# Surrogate-model predictions (not first-principles results)

[ML-r2SCAN+rVV10] Bi12Ir4Sr (space group Im-3, cubic): bare plasma frequency ωpl = 2.25 eV
[ML-DFT (r2SCAN)] ordered K1.5Li0.5PuO3 (space group C2/m, monoclinic), (111) facet: γ_surf = 0.57 J m-2
[ML-r2SCAN+rVV10] CuH6N3O8 (space group P2_1/c, monoclinic): effective mass (holes) = 12.5 m_e
[ML-hybrid DFT (HSE06)] Cr2MoSi6 (space group C222, orthorhombic), (131) facet, from the bulk band edges: E_vac − E_VBM = 4.54 eV
[ML-r2SCAN+U] Ca7Co2Ni3O17TiY (space group R3, rhombohedral) (remark: without LO-TO splitting): highest Γ-point phonon frequency = 685 cm⁻¹
[ML-DFT (r2SCAN)] FO4SbZr (space group C2/m, monoclinic), T/K = 300: isotopically pure lattice thermal conductivity = 4.7 W m-1 K-1
[ML-r2SCAN+U+rVV10] CF7Ti (space group P-1, triclinic), (012) facet, from the bulk band edges: E_vac − E_VBM = 9.94 eV
[ML-r2SCAN with HSE06 band edges] AlLiS2 (space group I-42d, tetragonal), missing S atom (remark: further charges may be stable): acceptor level (0/-) above Ev = 4.32 eV
[ML-DFT (r2SCAN)] AlCHf3N (space group P-3m1, trigonal): E_form = -1.16 eV atom⁻¹
[ML-DFT (r2SCAN)] W (space group Im-3m, cubic), dilute limit of S doping: ΔH_sol (elemental solute reference) = 2.77 eV
[ML-DFT (r2SCAN)] Al4BeC9Mg3Si4 (space group Cmcm, orthorhombic): ion-clamped dielectric constant (r²SCAN) = 7.05
[ML-r2SCAN+rVV10] F5Ta (space group I4/m, tetragonal): shear modulus G = 16.6 GPa
[ML-DFT (r2SCAN)] BaKMoNbO6 (space group I4_122, tetragonal): estimated band gap Eg = 0.00 eV
[ML-r2SCAN with HSE06's shift] amorphous Zr59Ti25Pb16 oxide (remark: a learned potential made the glass; this method failed a lab check): estimated Tauc band gap = 4.00 eV
[ML-DFT (r2SCAN)] AcLaNb3V3O18 (space group C2/c): static εr = 17.7
[ML-HSE06+SOC] In0.4375Ga0.5625As/In0.5Al0.5P on InAs(001) (remark: this method failed a lab check): conduction band discontinuity ΔEc (positive if higher in the second layer) = 0.68 eV
[ML-DFT (r2SCAN)] Sc2Pt2Sr (space group P4/mbm), (201) surface: γ_surf = 0.92 J m-2
[ML-r2SCAN+rVV10] film of tetragonal TaRu(101) on hexagonal MgB2(10-11) (remark: this method failed a lab check): work per unit area to separate the interface into two free surfaces = 3.70 J m-2
[ML-r2SCAN on a learned potential's paths] FeP (space group I41md), P migration by the interstitial mechanism, path: the easiest: activation barrier for hopping = 0.80 eV
[ML-r2SCAN+rVV10] PdSe4Th2 (space group Fdd2, orthorhombic), (311) facet: E_vac − E_VBM = 4.87 eV
[ML-DFT (r2SCAN)] Cu5Ag5Pd4Rh4 (space group R3m): bare plasma frequency ωpl = 4.41 eV
[ML-r2SCAN+rVV10] K3La2ScSe6 (space group C2/m, monoclinic): effective mass (holes) = 1.02 m_e
[ML-r2SCAN+rVV10] BaO7SrTa2 (space group Immm, orthorhombic): E_form = -3.38 eV atom⁻¹
[ML-DFT (r2SCAN)] Al3Ga4Pt2 (space group Fddd, orthorhombic): bulk modulus B0 = 115 GPa
[ML-DFT (r2SCAN)] crystalline ReAuN2 gate electrode on a-HfSiO4, with 4.5 O/nm² at the interface (remark: a learned potential made the glass): work of adhesion Wad for rigid separation = 1.92 J m-2
[ML-r2SCAN+rVV10] CaHg2Te3 (space group Imm2, orthorhombic), (010) facet: E_vac − E_VBM = 5.70 eV
[ML-DFT (r2SCAN)] ScPd3 on AlGaN2(10-10): energy per unit interface area = 0.95 J m-2
[ML-DFT (r2SCAN)] Ag63W (space group C2/m, monoclinic): bulk modulus B0 = 105 GPa
[ML-DFT (r2SCAN)] Li3Be18B3N16 (space group R-3m): bulk modulus B0 = 179 GPa
[ML-RPBE] Ti3AsTe (space group P21/m), (100) surface: ΔE_Cl (RPBE) = -2.20 eV
[ML-r2SCAN with HSE06's shift] amorphous Si0.6Al0.25P0.15O1.95 (remark: a learned potential made the glass; this method failed a lab check): estimated Tauc band gap = 7.11 eV
[ML-DFT (r2SCAN)] AuIn2Sr8 (space group C2/m, monoclinic), (10-1) facet: γ_surf = 0.46 J m-2